{"compound": "amorphous Te₈₁Mg₁₄Se₅", "method": "ML-r2SCAN+rVV10", "remark": "a learned potential made the glass", "Young's modulus [GPa]": 22.1}
{"compound": "amorphous C₅₄Mg₂₃B₁₆H₇ (2.002 g/cm3)", "method": "ML-r2SCAN+rVV10", "remark": "a learned potential made the glass", "Young's modulus [GPa]": 135}